Predictions of a model fitted to DFT for known or invented materials (not first-principles results):

Rh2CuGe3 (P21) was studied in ML-r2SCAN, where its maximum local moment m_max equals 0.239 μ_B. Within ML-r2SCAN with HSE06 band edges, YTe on AlGaN2(0001) (remark: this method failed a lab check) is found to have a p-type Schottky barrier of 3.42 eV. Within ML-r2SCAN+rVV10, Nb2S2TeZr (P21/m, monoclinic) is found to have an elastic anisotropy index Aᵁ of 1.21. Within ML-r2SCAN, As3Ca2NiPt3Sb (C2, monoclinic) is found to have an interband contribution to ε2 at 1 eV of 27.3. Within ML-r2SCAN + SOC, C4H20I8N2O4Sb2 (P21/c, monoclinic) is found to have a conduction-band spin-splitting coefficient α of 0.0000 eV Å. Within ML-r2SCAN, Pd3Si8V5 (P-6m2, hexagonal) is found to have a modulus of elasticity in tension of 220 GPa. C2GeSnTi4 (P-6m2, hexagonal) was studied in ML-r2SCAN, where its intensity reflection coefficient at 450 nm equals 47.1 %. Within ML-r2SCAN, Cu2ScTi7Zn6 (P4/mmm, tetragonal) is found to have a 11 component of the elastic stiffness tensor in Voigt notation of 177 GPa.